Estimates, from a fitted model

Slide 4: Hg₄Tb₉RbSe₁₈ at a glance
ML-estimated polycrystalline bulk modulus: 70 gigapascals

Slide 4: Mn7Hg at a glance
ML-estimated polycrystalline bulk modulus: 116 gigapascals